ML estimates for real and hypothetical materials:

When C13H16N2O2 (Cc, #9) is calculated with ML-DFT (r2SCAN), the average lattice thermal conductivity κL at 300 K without isotope scattering (Boltzmann transport equation, r2SCAN) is 1.40 W/m-K.

We ran ML-hybrid DFT (HSE06) on F15LaSr4Zn2 (P-3, #147) and found that its estimated bandgap is 8.20 eV.

When hexagonal PtSb (10-10) deposited on cubic KMgF3 (100) is calculated with ML-r2SCAN+rVV10 (remark: this method failed a lab check), the ideal work of separation is 0.29 J m⁻².

We ran ML-DFT (r2SCAN) on Sr2Sc2O5 (C2/m) and found that its estimated bandgap is 3.96 eV.

When the interface between V (110) and BaO-terminated BaZrO3 (001) is calculated with ML-r2SCAN+rVV10 with HSE06 band edges, the electron injection barrier is 0.52 eV.

We ran ML-HSE06 with spin–orbit coupling on In0.3125Ga0.6875N/Al0.5Ga0.5N on Al0.4375Ga0.5625N(0001) (remark: this method failed a lab check) and found that its CBO (Al0.5Ga0.5N − In0.3125Ga0.6875N) is 1.45 eV.

When the 1L-MoSSe (S side down)/Sn (100) interface is calculated with ML-r2SCAN+rVV10 with HSE06 band edges (remark: this method failed a lab check), the electron injection barrier is 0.35 eV.

When amorphous Si76Sr24 oxynitride with 17% N is calculated with an ML model of a learned potential, the mass density is 2.99 g/cm^3.

When a neutral vacancy on the Mg sublattice in AlMgNO (Pmc2_1, #26) (magnesium-rich environment) is calculated with ML-DFT (r2SCAN), the defect formation energy is 6.72 eV.

We ran ML-r2SCAN+rVV10 on the HfRa2S4 (101) surface (I4/mmm, #139) and found that its surface energy is 0.67 J m⁻².

We ran ML-DD-RSH-CAM on Ti-site Nb in titanite (calcium titanium silicate) (C2/c, #15) (remark: further charges may be stable) and found that its transition level ε(1+/0) measured from the VBM is 4.72 eV.

When GaAs/InxAl1−xAs (x = 0.5), pseudomorphic on GaAs(001) is calculated with ML-HSE06 with spin–orbit coupling (remark: this method failed a lab check), the CBO (In0.5Al0.5As − GaAs) is 0.11 eV.

When BiPd2Tb2 (P4/mbm, #127) is calculated with ML-DFT (r2SCAN), the ρ(300 K) is 35.4 μΩ cm.

When Ca4Ag2O7 (P21/c) is calculated with ML-DFT (r2SCAN), the bulk modulus is 99 GPa.

We ran ML-r2SCAN+rVV10 on double-layer SbI3 (remark: this method failed a lab check) and found that its W_sep is 0.192 J m⁻².

When tetragonal Sn (110) deposited on tetragonal Sr3Ti2O7 (001) is calculated with ML-r2SCAN+rVV10 (remark: this method failed a lab check), the ideal work of separation is 0.71 J m⁻².

We ran ML-hybrid DFT (HSE06) on Cd2ClH3O3 (Pnma, #62) and found that its estimated bandgap is 3.88 eV.

When the calcium hexafluorozirconate (100) surface (Fm-3m, #225) is calculated with ML-DFT (r2SCAN), the ionization energy is 9.88 eV.

When V_{O} migration in Gd2O4Sr (Cmcm, #63) (ion charge: -2, path: the easiest) is calculated with ML-r2SCAN on a learned potential's paths, the activation energy for migration is 0.87 eV.

When cubic pyrochlore Ca2Nb2O7 (110) with a MgCu2-type ZrW2 (100) overlayer is calculated with ML-r2SCAN+rVV10 with HSE06 band edges (remark: this method failed a lab check), the electron injection barrier is 0.40 eV.

We ran ML-r2SCAN+rVV10 with HSE06 band edges on Pbcn FeAl3Si2(001) on P4/nmm LaCuOS(001), fit 2 (remark: this method failed a lab check) and found that its electron injection barrier is 1.54 eV.

We ran ML-r2SCAN+rVV10 with HSE06 band edges on Pm-3m HoRh(100) on P212121 BaSiO3(001) (remark: this method failed a lab check; 4f levels left out) and found that its electron injection barrier is 1.66 eV.

We ran ML-DFT (r2SCAN) on the AlC3Ta2Zr2 (10-10) surface (P6_3mc, #186) and found that its work function is 3.68 eV.

When amorphous Ge0.66Y0.27Al0.07O1.83 is calculated with ML-DFT (r2SCAN) (remark: a learned potential made the glass), the E_form is -2.58 eV atom⁻¹.